These calculated values have been blurred a little, so none is exact.

Here the Wad (unrelaxed) for the silver (100)/1L bismuth oxychloride contact is given by approximate r²SCAN+rVV10 as about 0.4 J m⁻².
Checked the approximate r²SCAN ε(1+/1-) − Ev for the Ge-Nb pair (Ge_Zr–Nb_Zr) in monoclinic ZrO₂ and got 2.81 eV.
Within the approximate HSE06 (Ansatz, unrelaxed, k points: 2) approximation, the E_seg (bulk → site) for B for Ge in plane 2 (site 2, with 4 Ge as neighbours) at a contact of amorphous Ti0.50Ge0.50 on Ge, sample 1 takes the value 0.17 eV.
We report the approximate r²SCAN (VASP, on a learned potential's structure, coarse mesh) segregation energy per defect for a vacancy-containing Ru (101̄3) grain boundary (large-volume Ru site vacant) as -0.2 eV.
For the ΔEm for 3D migration of Cu diffusing interstitially in GaP (gallium phosphide) (F4̄3m, No. 216, zinc-blende, charge state +1), approximate r²SCAN yields about 0.53 eV.
Estimated ΔEm for 3D migration for K migration by the interstitial mechanism in InGaAs2 (P-4m2, ordered zinc-blende, charge +1) (approximate HSE): about 0.65 eV.
